Estimates, from a fitted model

Columns: ML-estimated a-axis length [Å]; ML-estimated formation enthalpy [eV atom⁻¹]; ML-estimated Debye temperature [K]
As₂CuMgRb (P3̄m1, trigonal): 4.383 -0.53 236
CuDyHg (P6₃mc, hexagonal): 6.80 -0.42 207
AlFeSc (P6₃/mmc, hexagonal): 5.765 -0.44 441
AlCoPrPt (Fm3̄m, cubic): 5.688 -0.75 237
CaCd₃O₁₂Ti₄ (Im3̄, cubic): 7.18 -2.77 537
As₂CeH₂O₆ (P3̄m1, trigonal): 6.43 -1.88 305
Y(PtFe)2 (I4/mmm): 4.007 -0.57 244
Co₂Ge₂Sc (I4/mmm, tetragonal): 3.841 -0.56 409